Ca9Ni2Ta (I41/amd, #141) by ML-r²SCAN → reflectance (633 nm) 63.0 %
V6CuLa (P4/mmm) by ML-r²SCAN → reflectance (633 nm) 58.1 %
Ir2NbTiSr (P-3m1, #164) by ML-r²SCAN → reflectance (633 nm) 43.3 %
La5Si12Ni6Ir3Pt4 (Cm, #8) by ML-r²SCAN → reflectance (633 nm) 47.9 %